Surrogate-model predictions

Si-I, Cl–Ag defect pair (Cl$_\text{i}$–Ag$_\text{Si}$); ML-estimated DFT-HSE06 (remark: shallow levels aren't counted); transition level above valence band (+1/0) 0.38 eV
ordered Hf$_{0.5}$Zr$_{0.5}$O$_{2}$ (No. 7), Cu–C defect pair (Cu$_\text{Zr}$–C$_\text{O}$), ordered alloy; estimated DFT-HSE06 (remark: shallow levels aren't counted); transition level above valence band (-1/-2) 3.82 eV
m-ZrO$_{2}$, Ni–Be defect pair (Ni$_\text{i}$–Be$_\text{Zr}$); ML-DFT-HSE06; binding energy (positive if they attract) (between neutral defects) 5.01 eV
diamond-cubic C (No. 227), vacancy-assisted diffusion of substitutional Zr on C sites, charge state +2; surrogate DFT-r2SCAN; migration barrier 9.52 eV
α-quartz SiO$_{2}$ (No. 154), vacancy–As defect pair (V$_\text{O}$–As$_\text{O}$); estimated DFT-HSE06 (remark: shallow levels aren't counted); transition level below conduction band (+4/+3) 7.74 eV
hexagonal La2O3 (P-3m1), B on La's site next to Ca on La's site; surrogate DFT-HSE06; binding energy (positive if they attract) (B_La(0) + Ca_La(-1) → B_La–Ca_La(-1)) 0.18 eV
ZnO (P63mc), B migration by the interstitial mechanism, wurtzite, charge +1; ML-DFT-HSE06; migration barrier 1.19 eV
zinc-blende SiGe (F-43m), Sn on Ge's site next to interstitial Ni, an ordered alloy; ML-predicted DFT-HSE06; binding energy (positive if they attract) (Sn_Ge(0) + Ni_i(+1) → Sn_Ge–Ni_i(+1)) 0.06 eV
alpha-Ge, S–Ag defect pair (S$_\text{Ge}$–Ag$_\text{Ge}$); ML-DFT-HSE06 (remark: shallow levels aren't counted); transition level below conduction band (0/-1) 0.16 eV
α-Al$_{2}$O$_{3}$, Y–Cd defect pair (Y$_\text{Al}$–Cd$_\text{Al}$); surrogate DFT-HSE06; binding energy (positive if they attract) (Cd_Al(+1) + Y_Al(0) → Cd_Al–Y_Al(+1)) 0.36 eV
α-quartz GeO$_{2}$, Zr–N defect pair (Zr$_\text{Ge}$–N$_\text{O}$); estimated DFT-HSE06; binding energy (positive if they attract) (N_O(0) + Zr_Ge(0) → N_O–Zr_Ge(0)) -0.33 eV
monoclinic HfO$_{2}$ (No. 14), La–F defect pair (La$_\text{Hf}$–F$_\text{O}$); ML-DFT-HSE06; binding energy (positive if they attract) (between neutral defects) 5.35 eV
ZnGaInO$_{4}$ (No. 10), vacancy–Si defect pair (V$_\text{O}$–Si$_\text{In}$), ordered alloy; ML-DFT-HSE06 (remark: shallow levels aren't counted); transition level above valence band (+3/+1) 2.67 eV
rock-salt MgO (No. 225), interstitial N (N$_\text{i}$) diffusion, charge state -3; estimated DFT-HSE06; migration barrier 2.19 eV
hexagonal BN, Sr–Si defect pair (Sr$_\text{B}$–Si$_\text{B}$); ML-predicted DFT-HSE06; binding energy (positive if they attract) (Si_B(-1) + Sr_B(-1) → Si_B–Sr_B(-2)) 0.63 eV
wurtzite AlN, Nb–Be defect pair (Nb$_\text{Al}$–Be$_\text{Al}$); ML-predicted DFT-HSE06; binding energy (positive if they attract) (between neutral defects) 3.59 eV
wurtzite GaN, Nb–Ge defect pair (Nb$_\text{Ga}$–Ge$_\text{Ga}$); estimated DFT-HSE06 (remark: shallow levels aren't counted); transition level above valence band (+2/+1) 2.23 eV
2H-MoS2 (P63/mmc), Si on Mo's site next to Zn on Mo's site; ML-predicted DFT-HSE06; binding energy (positive if they attract) (Si_Mo(-1) + Zn_Mo(-2) → Si_Mo–Zn_Mo(-3)) -0.13 eV
hafnon (HfSiO$_{4}$), Co–P defect pair (Co$_\text{i}$–P$_\text{O}$); ML-predicted DFT-HSE06 (remark: shallow levels aren't counted); transition level above valence band (+2/+1) 2.34 eV
sphalerite (ZnS), C–As defect pair (C$_\text{Zn}$–As$_\text{Zn}$); ML-predicted DFT-HSE06 (remark: shallow levels aren't counted); transition level above valence band (-1/-3) 3.2 eV
beta-Ga$_{2}$O$_{3}$ (No. 12), Li–Ti defect pair (Li$_\text{i}$–Ti$_\text{Ga}$); ML-predicted DFT-HSE06; binding energy (positive if they attract) (Ti_Ga(0) + Li_i(+1) → Ti_Ga–Li_i(+1)) 0.03 eV
4H-SiC, O–Be defect pair (O$_\text{i}$–Be$_\text{C}$); ML-estimated DFT-HSE06; binding energy (positive if they attract) (Be_C(+1) + O_i(0) → Be_C–O_i(+1)) 2.95 eV
zinc-blende GaAs (F-43m), Ba on Ga's site next to Zn on Ga's site; estimated DFT-HSE06; binding energy (positive if they attract) (Ba_Ga(0) + Zn_Ga(-1) → Ba_Ga–Zn_Ga(-1)) 0.2 eV
beta-Si$_{3}$N$_{4}$ (No. 176), Sn–C defect pair (Sn$_\text{Si}$–C$_\text{N}$); ML-predicted DFT-HSE06; binding energy (positive if they attract) (C_N(+1) + Sn_Si(0) → C_N–Sn_Si(+1)) 0.32 eV